ML-r2SCAN+rVV10 with HSE06 band edges predicts that rhombohedral ZnPdF6(01-12) on a hexagonal MoTe2(0001) substrate has a barrier height for holes going from the film to the substrate of -3.1 eV.
ML-r2SCAN+rVV10 predicts that Cs2In7Sb (space group P4mm) has a bulk modulus of 30 GPa.
ML-r²SCAN gives the neutral Ba vacancy (V_Ba) in BaMg3O4 (space group P2_1/m, No. 11) (Ba-rich) an E_form of 7.7 eV.
ML-RPBE gives the (001) surface plane of DyAg2Al2B (space group P4/mmm, No. 123) a ΔE_O (RPBE) of -1.9 eV.